Estimates for ideal, clean interfaces

At the surrogate r2SCAN+rVV10 level, AgMg(110) on ZrN(001) (rock salt structure) (remark: this method has passed no lab check, and failed one on pairs that react) shows an interfacial cleavage energy of 1.5 J m⁻². According to surrogate r2SCAN+rVV10, trigonal TiSe2(0001)/cubic Sc4C3(110) (remark: this method failed a lab check: work of separation) has a work of separation (WoS) of 2.4 J m⁻². At the surrogate r2SCAN+rVV10 level, hexagonal NbB2(0001)/cubic ZrB12(111) shows a work of separation (WoS) of 7.9 J m⁻². At the surrogate r2SCAN+rVV10 level, rhombohedral Pd20Te7(11-20)/tetragonal TaAs(103) shows a work of separation (WoS) of 2 J m⁻². At the surrogate r2SCAN+rVV10 level, Ir(001) on HfO2(001) (baddeleyite structure) (remark: this method failed a lab check: a work of adhesion's change between two substrates) shows an interfacial cleavage energy of 1.8 J m⁻². According to surrogate r2SCAN+rVV10, cubic TiIr3(111)/rhombohedral Ni3C(11-23) has a work of separation (WoS) of 4.8 J m⁻². According to surrogate r2SCAN+rVV10, Cmcm ZrGe2(010) on F-43m CuCl(110) (remark: this method failed a lab check: work of separation) has a work of separation (WoS) of 1.4 J m⁻². At the surrogate r2SCAN+rVV10 level, hexagonal Mg(0001)/orthorhombic Cs2Se3(110) (remark: this method failed a lab check: work of separation) shows a work of separation (WoS) of 0.8 J m⁻². According to surrogate r2SCAN+rVV10, face-centered cubic Ag(111)/tetragonal MoSi2(110) has a work of separation (WoS) of 2.3 J m⁻². At the surrogate r2SCAN+rVV10 level, orthorhombic FeAl6(001)/L21 Co2MnSn(111) shows a work of separation (WoS) of 4.3 J m⁻². According to surrogate r2SCAN+rVV10, rhombohedral Bi(01-12)/cubic LaRh2(110) has a work of separation (WoS) of 2.2 J m⁻². According to surrogate r2SCAN+rVV10, tetragonal Nb21S8(110)/rhombohedral B13C2(01-12) has a work of separation (WoS) of 4.9 J m⁻². At the surrogate r2SCAN+rVV10 level, P21/m ZrTe3(10-1) on Cc Ga2Se3(010) (remark: this method failed a lab check: work of separation) shows a work of separation (WoS) of 0.6 J m⁻². According to surrogate r2SCAN+rVV10, P63/mmc Ti(10-10) on Cmcm BaZnOS(110) (remark: this method failed a lab check: work of separation) has a work of separation (WoS) of 3 J m⁻². At the surrogate r2SCAN+rVV10 level, cubic CoO(100)/loellingite FeAs2(101) shows a work of separation (WoS) of 1.1 J m⁻². At the surrogate r2SCAN+rVV10 level, cubic NaBr(110)/tetragonal Bi2O2Te(103) shows a work of separation (WoS) of 0.4 J m⁻². At the surrogate r2SCAN+rVV10 level, tetragonal RbN3(100)/rhombohedral KNdS2(0001) shows a work of separation (WoS) of 0.3 J m⁻². According to surrogate r2SCAN+rVV10, Pm-3m NdCd(100) on F-43m BeS(100) (remark: this method failed a lab check: work of separation) has a work of separation (WoS) of 2 J m⁻². According to surrogate r2SCAN+rVV10, I4/m Ti5Se4(110) on P42/mnm RuO2(101) has a work of separation (WoS) of 2.7 J m⁻². At the surrogate r2SCAN+rVV10 level, C49 ZrSi2(021)/α-Ta(110) shows a work of separation (WoS) of 3.9 J m⁻². According to surrogate r2SCAN+rVV10, tetragonal Ti4O5(101)/rhombohedral RbLaO2(0001) (remark: this method failed a lab check: work of separation) has a work of separation (WoS) of 0.4 J m⁻². According to surrogate r2SCAN+rVV10, C2/m NbAs2(20-1) on C2/c BiO2(11-1) (remark: this method failed a lab check: work of separation) has a work of separation (WoS) of 1.5 J m⁻². According to surrogate r2SCAN+rVV10, rock-salt TmN(100)/hexagonal CaIn2P2(0001) has a work of separation (WoS) of 1.3 J m⁻². At the surrogate r2SCAN+rVV10 level, TiO2(100) (P42/mnm)/NaCl-type NaH(100) shows a work of separation (WoS) of 0.4 J m⁻².